Machine-learning estimates (not calculations)

formula & theory & remark & work of separation per unit area [J/m²] \\
\hline
Pnma NdGaO3(001) on Fm-3m MgS(100) & ML-r2SCAN+rVV10 & this method failed a lab check & 1.13 \\